A machine-learned model estimated all of the following values to approximate the stated functional; they are not calculations or measurements. Some random noise has been added.

The entry for interstitial Al next to interstitial W in zinc-blende SiGe (F-43m, an ordered alloy) records the surrogate DFT-HSE06 Eb (neutral defects, energy released on pairing) as 0.9 eV.
With exchange and correlation described by surrogate DFT-HSE06, the binding energy (positive if they attract) (between neutral defects) for H on S's site next to Mn on Mo's site in 2H-MoS2 (P63/mmc) is 0.9 eV.
Going by surrogate DFT-r2SCAN, the impurity-modified work of separation for chromium(110) on tantalum hemicarbide (01-12) with H impurities at 7.4e14 cm⁻² where the two meet (remark: not checked against measurements) should be 3.2 J m-2.
According to surrogate DFT-HSE06, the binding energy (> 0 is attractive) for neutral defects for Pt on Si's site next to interstitial vanadium in 3C-SiC (F-43m) equals 3.4 eV.
The table lists the surrogate DFT-r2SCAN relaxed separation energy per unit area for a film of nickel monoaluminide (110) on lanthanum scandate (100) with N at 5.5 atoms per nm² at the interface (remark: not checked against measurements) as 1.8 J m-2.
